Crystal	Symmetry	System	Functional	Remark	Result
Ba4PtTi2O10	Cmce	-	ML-r2SCAN	without LO-TO splitting	highest-frequency Γ mode without LO–TO splitting 802 1/cm
non-crystalline Al0.39Sr0.28Si0.21Ti0.12O1.525	-	-	an ML model of a learned potential	-	mass density 3.31 g/cc
β-In0.5Ga1.5O3–β-AlIn0.5Ga0.5O3 heterointerface on β-In0.25Ga1.75O3(−201)	-	-	an ML model of a dielectric-dependent hybrid with spin–orbit coupling	this method failed a lab check	VBM of the first layer relative to the second layer 0.12 eV
LiSb4Te7	P-3m1	-	ML-HSE06	-	predicted E_gap 0.00 eV
SrPbLa2Ga2O8	P2/m	(0 0 1) surface plane	ML-r2SCAN	-	surface energy per unit area 0.78 J m⁻²
Mg4PNTe	Cmcm	(1 1 0) surface plane, from the bulk band edges	ML-HSE06	-	IP 4.00 eV
Li5La9P7	P-6	-	ML-r2SCAN	-	B0 57 GPa
non-crystalline Sn0.43Ti0.3Al0.21Ga0.06O1.865	-	-	ML-r2SCAN	a learned potential made the glass	static relative permittivity 15.7
amorphous Ge13In23Te64	-	-	ML-r2SCAN	a learned potential made the glass	static relative permittivity 24.9
non-crystalline Ga0.94W0.06O1.59	-	-	ML-r2SCAN with HSE06's shift	a learned potential made the glass; this method failed a lab check	predicted Tauc gap energy ET 3.77 eV
YRh on 3C-SiC(001)	-	-	ML-r2SCAN with HSE06 band edges	this method failed a lab check	φBn 0.52 eV
MgSi6N8	Imm2	N vacancy	ML-HSE06	further charges may be stable	transition level ε(+1/0) measured from the VBM 3.37 eV
crystalline Nb3BeC4/a-ZrO2, with 4.5 interfacial O atoms per nm²	-	-	ML-r2SCAN	a learned potential made the glass	work per unit area to separate the interface without relaxation 3.61 J m⁻²
non-crystalline Si–Sb (20 at.% Si and 80 at.% Sb)	-	-	an ML model of a learned potential	-	mass density 5.30 g/cc
tainiolite (KLiMg2Si4O10F2)	-	-	ML-PBEsol	-	static dielectric constant κ 6.53
Y(0001) coating on β-NaFeO2-type LiGaO2(010)	-	-	ML-r2SCAN+rVV10	this method failed a lab check	ideal work of separation 2.86 J m⁻²
BaHg3ZnTe5	P213	vacancy on the Zn sublattice	ML-r2SCAN with HSE06 band edges	further charges may be stable	acceptor ionization energy (0/-1) 0.29 eV
K9Nb6Al4In9Sn24	P42/n	(0 0 1) surface plane	ML-r2SCAN+rVV10	-	E_vac − EF 3.44 eV
Ba5La2Zn6In3Ni6	P2	-	ML-r2SCAN	-	B0 40.9 GPa
NbIr3/3C-SiC(100) interface	-	-	ML-r2SCAN with HSE06 band edges	this method failed a lab check	φBn 0.76 eV
C10H11BrClNO3	P21	-	ML-HSE06	-	predicted E_gap 4.50 eV
CaSnO3	R3c	Sb on Sn's site	ML-HSE06	further charges may be stable	transition level ε(+1/0) measured from the VBM 4.08 eV
a-Si0.7Ge0.3O1.22N0.52/4H-SiC stack	-	-	ML-r2SCAN with hybrid band edges	a learned potential made the glass; this method failed a lab check	ΔEc (insulator minus the semiconductor) 1.52 eV
Pt2Ga3/BAs(001) interface	-	-	ML-r2SCAN with HSE06 band edges	this method failed a lab check	φBn 1.40 eV